compound & theory & remark & conduction offset (film less substrate) [eV] \\
\hline
Fm-3m BaO(100) on F-43m CrAs(110) & ML-r²SCAN+rVV10 with HSE06 band edges & - & 1.6 \\
trigonal Ag₂BaS₂(0001)/tetragonal BaHfN₂(001) stack & ML-r²SCAN+rVV10 with HSE06 band edges & - & -1.1 \\
cubic PbS(100)/orthorhombic SrSi₆N₈(100) stack & ML-r²SCAN+rVV10 with HSE06 band edges & - & -2.1 \\
cubic SrO(100)/hexagonal AgCoO₂(10-10) stack & ML-r²SCAN+rVV10 with HSE06 band edges & - & 2.8 \\
orthorhombic GeSe(100)/orthorhombic BaZnF₄(010) stack & ML-r²SCAN+rVV10 with HSE06 band edges & - & -1.6 \\
orthorhombic BaSiN₂(010)/rhombohedral MgTiO₃(10-14) stack & ML-r²SCAN+rVV10 with HSE06 band edges & - & 3.1 \\
Ibam SiS2(110) on P63/mmc MoTe2(0001), fit 2 & ML-r²SCAN+rVV10 with HSE06 band edges & - & 0.9 \\
hexagonal MoS₂(0001)/trigonal La₂O₂S(01-11) stack & ML-r²SCAN+rVV10 with HSE06 band edges & - & -2.4 \\
cubic Ag₂O(110)/rhombohedral B(11-20) stack & ML-r²SCAN+rVV10 with HSE06 band edges & - & -2.0 \\
Pnma Cd2GeAs4(001) on P-3m1 BaMg2P2(0001) & ML-r²SCAN+rVV10 with HSE06 band edges & - & -0.4 \\
C2/c Y2MoO6(100) on F-43m BeTe(100) & ML-r²SCAN+rVV10 with HSE06 band edges & - & -1.8 \\
TiO₂(101) (I4₁/amd)/hexagonal MoSe₂(0001) stack & ML-r²SCAN+rVV10 with HSE06 band edges & - & -0.8 \\
cubic CuBr(110)/cubic SrTiO₃(100) stack, coincidence cell 3 & ML-r²SCAN+rVV10 with HSE06 band edges & - & 0.7 \\
Pnma ThSe2(100) on I-42d AgGaS2(101) & ML-r²SCAN+rVV10 with HSE06 band edges & - & -1.1 \\
monoclinic PbTi₃O₇(001)/hexagonal AcCl₃(10-10) stack & ML-r²SCAN+rVV10 with HSE06 band edges & - & -2.1 \\
tetragonal Bi₂O₂Se(101)/trigonal Tm₂O₂S(0001) stack & ML-r²SCAN+rVV10 with HSE06 band edges & 4f levels left out & -2.5 \\
R-3m KPrS2(0001) on R-3m RbDyO2(0001) & ML-r²SCAN+rVV10 with HSE06 band edges & 4f levels left out & -1.6 \\
cubic RbCaF₃(100)/cubic Ca₃BiN(100) stack & ML-r²SCAN+rVV10 with HSE06 band edges & - & 0.5 \\
P-3m1 CaCd2P2(0001) on Fd-3m Sn(110) & ML-r²SCAN+rVV10 with HSE06 band edges & - & 0.9 \\
tetragonal MgAs₄(100)/cubic HfO₂(110) stack, coincidence cell 2 & ML-r²SCAN+rVV10 with HSE06 band edges & - & -1.0 \\
cubic InSb(110)/orthorhombic BaSiO₃(001) stack & ML-r²SCAN+rVV10 with HSE06 band edges & - & -3.1 \\
tetragonal BiOBr(001)/cubic CuBr(100) stack & ML-r²SCAN+rVV10 with HSE06 band edges & - & -1.7 \\
β-KBiS₂(10-14)/cubic BaO(100) stack & ML-r²SCAN+rVV10 with HSE06 band edges & - & -0.9 \\
cubic Li₂Se(110)/tetragonal CuGaS₂(110) stack & ML-r²SCAN+rVV10 with HSE06 band edges & - & 0.6 \\
monoclinic Y₂SiO₅(10-1)/trigonal La₂O₂Se(01-11) stack & ML-r²SCAN+rVV10 with HSE06 band edges & - & 1.0 \\
cubic Si(100)/cubic SiC₂N₄(110) stack & ML-r²SCAN+rVV10 with HSE06 band edges & - & -2.2 \\
cubic ZnSe₂(100)/tetragonal ZnSnAs₂(110) stack, coincidence cell 4 & ML-r²SCAN+rVV10 with HSE06 band edges & - & 0.9 \\
cubic GaP(100)/half-Heusler TaRuSb(110) stack & ML-r²SCAN+rVV10 with HSE06 band edges & - & 0.7 \\
cubic KTaO₃(110)/spinel ZnCr₂O₄(110) stack, coincidence cell 2 & ML-r²SCAN+rVV10 with HSE06 band edges & - & -1.9 \\
P4/nmm NdSF(001) on Fm-3m Mg2Ge(111) & ML-r²SCAN+rVV10 with HSE06 band edges & 4f levels left out & -0.9 \\
cubic NaBr(100)/tetragonal CuInSe₂(110) stack & ML-r²SCAN+rVV10 with HSE06 band edges & - & 2.4 \\
cubic NaCl(100)/trigonal BeF₂(10-11) stack & ML-r²SCAN+rVV10 with HSE06 band edges & - & -0.5 \\